These calculated values have been blurred a little, so none is exact

Calculations on an arsenic-for-silicon substitution next to a carbon-for-oxygen substitution in α-quartz silica in P3_221 with approximate HSE06 (remark: As_Si–C_O(+1) can rearrange into a lower defect; As_Si–C_O can rearrange into a lower defect; the host may rearrange around As_Si–C_O(+2)) yield a transition level ε(+2/+1) measured from the VBM of 0.17 eV.